According to ML-r2SCAN+rVV10, Gd2MoO6 [C2/c] has a hole eff. mass of 2.50 m0.
According to ML-HSE06, IrLa$_{3}$O$_{7}$ [P$\bar{1}$] has a hole eff. mass of 5.5 m0.
At the ML-r2SCAN+rVV10 level, MnBaFr$_{4}$S$_{4}$ [Cc] shows a hole eff. mass of 12.2 m0.
At the ML-r²SCAN level, VY$_{2}$SbO$_{7}$ [Imma] shows a hole eff. mass of 5.3 m0.
At the ML-r2SCAN+rVV10 level, C$_{12}$H$_{16}$FN$_{3}$O$_{2}$S [P$\bar{1}$] shows a hole eff. mass of 10.8 m0.
According to ML-r2SCAN+rVV10, Ag$_{5}$Sc$_{2}$Y$_{3}$Ca$_{5}$Te$_{15}$ [P2$_{1}$/c] has a hole eff. mass of 0.41 m0.
At the ML-r2SCAN+U level, Cd2Ga2Co3Ge3O14 [P212121] shows a hole eff. mass of 15.0 m0.
According to ML-r2SCAN+rVV10, GaAgGeSe$_{4}$ [I$\bar{4}$] has a hole eff. mass of 0.96 m0.
According to ML-r²SCAN, SrLaMgAsO6 [R3] has a hole eff. mass of 2.50 m0.
According to ML-r2SCAN+rVV10, SrCaMgAs2 [Cmc21] has a hole eff. mass of 0.55 m0.
According to ML-r2SCAN+rVV10, Rb4Gd4ZnHg3Te12 [Cmcm] has a hole eff. mass of 0.61 m0.
At the ML-r2SCAN+U+rVV10 level, SnTl$_{2}$Cl$_{3}$F [Immm] shows a hole eff. mass of 0.33 m0.
According to ML-r²SCAN, Ru$_{3}$Bi$_{4}$O$_{12}$ [I$\bar{4}$3d] has a hole eff. mass of 6.1 m0.
According to ML-r2SCAN+U+rVV10, Mn$_{2}$MgBr$_{6}$ [C2/m] has a hole eff. mass of 2.22 m0.
According to ML-r²SCAN, Ba5SiTi4O15 [P4/mmm] has a hole eff. mass of 2.20 m0.
According to ML-r2SCAN+rVV10, CuAs$_{7}$PS$_{7}$Cl [P4mm] has a hole eff. mass of 1.73 m0.
According to ML-r2SCAN+rVV10, NbTl$_{2}$RbS$_{4}$ [I$\bar{4}$2m] has a hole eff. mass of 0.90 m0.
At the ML-r²SCAN level, ordered Ba$_{0.5}$Sr$_{0.5}$ZrO$_{3}$ [I4mm] shows a hole eff. mass of 2.15 m0.
According to ML-r2SCAN+rVV10, C$_{16}$H$_{12}$F$_{2}$PtN$_{8}$ [P$\bar{1}$] has a hole eff. mass of 6.5 m0.
At the ML-r²SCAN level, RhBaF$_{5}$ [P2$_{1}$2$_{1}$2$_{1}$] shows a hole eff. mass of 19.8 m0.
According to ML-r2SCAN+rVV10, C26H36MnN2O14 [Cmcm] has a hole eff. mass of 20.8 m0.
At the ML-r2SCAN+rVV10 level, Sr$_{14}$NiH$_{14}$Os$_{2}$C$_{16}$O$_{8}$ [P$\bar{1}$] shows a hole eff. mass of 7.0 m0.
At the ML-r²SCAN level, SrZnF4 [P21/c] shows a hole eff. mass of 6.1 m0.
At the ML-r²SCAN level, MoNiF$_{6}$ [Fm$\bar{3}$m] shows a hole eff. mass of 11.7 m0.